Rough figures, taken from calculations and perturbed at random.

System: the In0.375Al0.625Sb/In0.75Ga0.25Sb interface grown on InAs0.25Sb0.75(001); functional: approximate HSE06 with spin–orbit coupling; valence band lineup (In0.375Al0.625Sb measured from In0.75Ga0.25Sb): about -0.08 eV.
Note on sulfur incorporated on the nitrogen sublattice adjacent to scandium incorporated on the aluminum sublattice (S_N–Sc_Al) in w-AlN: binding energy Eb (positive if bound) for neutral pair from neutral constituents with approximate hybrid DFT (HSE06) is 0.12 eV.
When Ba-doped hcp-Co at 600 K is treated with approximate DFT (r2SCAN), the Gibbs energy of GB segregation is -1.45 eV.
Result for diffusion of interstitial carbon in monoclinic ZrO2 (q=-2), approximate DFT (r2SCAN) level, migration barrier within the (1 0 0) plane: 2.0 eV.
The table lists the approximate PBE0 (0/2−) CTL above the VBM for boron incorporated on the magnesium sublattice adjacent to gallium incorporated on the magnesium sublattice (B_Mg–Ga_Mg) in rock-salt MgO (remark: B_Mg–Ga_Mg(-2) has rearranged away from the named sites) as about 6.26 eV.
At the approximate hybrid DFT (HSE06) level, the binding energy Eb (positive if bound) for neutral pair from neutral constituents for chlorine incorporated on the sulfur sublattice adjacent to tantalum incorporated on the tungsten sublattice (Cl_S–Ta_W) in 2H-WS2 (P63/mmc, hexagonal) is about 1.5 eV.
For diffusion of ruthenium-site zirconium via ruthenium vacancies in hcp Ru, approximate DFT (r2SCAN) gives the energy required to form a vacancy as about 2.55 eV.
Method: approximate hybrid DFT (HSE06); property: binding energy Eb (positive if bound) for neutral pair from neutral constituents; structure: magnesium incorporated on the aluminum sublattice adjacent to silicon incorporated on the aluminum sublattice (Mg_Al–Si_Al) in θ-Al2O3; value: about 6.6 eV.
Note that the approximate hybrid DFT (HSE06) energy at the In site in bulk In0.5Ga0.5As relative to the main interface site for Si in place of Ga or In at the interface of In0.5Ga0.5As on InP(001) (1.43×10¹⁴ per cm²) (remark: another sort of site lies lower) is about 0.0 eV.
We consider Fm-3m Co2MnGe(111) on Pnma YCuS2(001) (remark: this method failed a lab check: a barrier's change between two metals on one substrate), for which the approximate r²SCAN+rVV10 with HSE06 band edges Schottky barrier Φn is 1.03 eV.
For an arsenic-on-gallium antisite defect adjacent to boron incorporated on the gallium sublattice (As_Ga–B_Ga) in zinc-blende GaAs (F-43m, cubic), the approximate DFT (r2SCAN) ΔE relative to the closest pair (lowest found, q = +2, d = 5.67 Å) is -0.16 eV.
The binding energy Eb (positive if bound) for n-type limit, EF = Ec for aluminum incorporated on the zinc sublattice adjacent to the hydrogen interstitial (Al_Zn–H_i) in zinc-blende ZnTe, according to approximate hybrid DFT (HSE06), is 0.95 eV.
Within the approximate hybrid DFT (HSE06) approximation, the partitioning energy (bulk Ge minus bulk Si) for Mg in place of Ge or Si at the interface of Ge on Si(110) (1.59×10¹⁴ per cm²) takes the value -1.14 eV.
Evaluating the binding energy Eb (positive if bound) for neutral pair from neutral constituents for silicon incorporated on the gallium sublattice adjacent to zinc incorporated on the gallium sublattice (Si_Ga–Zn_Ga) in CuAu-I ordered InGaAs2 (P-4m2, tetragonal, ordered arrangement of the alloy atoms) with approximate hybrid DFT (HSE06) gives about 0.90 eV.
Approximate hybrid DFT (HSE06) predicts the energy of segregation to the interface from within GaAs for the In0.5Ga0.5P/GaAs(001) heterojunction with an interfacial H interstitial (1.56×10¹⁴/cm²) to be about -0.20 eV.
What does approximate r²SCAN with hybrid band edges give for the conduction band discontinuity (barrier for electrons) of SiGe3 with an a-Al0.8Er0.2O1.5 overlayer (remark: a learned potential made the glass; this method failed its lab check; 4f levels left out)? 2.21 eV.
